Properties predicted by machine learning for possibly hypothetical materials (not calculations).

When Fr4SeO5 (P-1) is calculated with ML-r2SCAN, averaged at 300 K, over all directions, the mean hole effective mass mh* is 10 m0. We ran ML-r2SCAN on the a-SiO2/a-HfO2 interface with Cs–Sr oxide interlayer (cation ratio 50:50, total cation dose 10.9×10¹⁴ cm⁻²) (remark: a learned potential made the glass; this method failed a lab check; the HfO2 is largely crystalline) and found that its ΔVth is -1.79 V. We ran ML-r2SCAN+rVV10 on ZrGeO4(001) on top of TaN(10-10) [P-62m], fit 3 (remark: this method failed a lab check) and found that its work of separation is 3.1 J/m^2. When the (201) surface of Mo3CrV2 (Cmmm) is calculated with ML-BEEF-vdW, on RPBE's structures, the N adsorption energy (BEEF-vdW) is -2.0 eV. We ran ML-HSE06 on amorphous As52Ta26La22 oxide (remark: a learned potential made the glass) and found that its estimated electronic band gap taking tail states into account is 4.8 eV. When LiB22N22 (P-1) is calculated with ML-r2SCAN, the estimated Eg is 0.0 eV. We ran ML-r2SCAN+rVV10 with HSE06 band edges on Ru(10-11)/monolayer h-BN (remark: this method failed a lab check) and found that its Schottky barrier Φn is 2.4 eV. We ran ML-r2SCAN+rVV10 with HSE06 band edges on Hf(0001)/monolayer HfSe2 (remark: this method failed a lab check) and found that its Schottky barrier Φn is 0.2 eV. We ran ML-HSE06 on a H-for-O substitution (H_O) in cesium aluminum tungstate (Cmcm) (remark: further charges may be stable) and found that its E(+/0) - E_VBM is 3.9 eV. We ran ML-r2SCAN+rVV10 on MgAg(111) on top of MnPt(101) (remark: this method failed a lab check) and found that its work of separation is 2.4 J/m^2. We ran ML-PBEsol on cesium hafnium nitride (CsHf2N3) (Fmm2) and found that its estimated Eg is 1.7 eV. When AuAsTe4 (C2/m) is calculated with ML-r2SCAN+rVV10, the unscreened plasma frequency is 7.0 eV.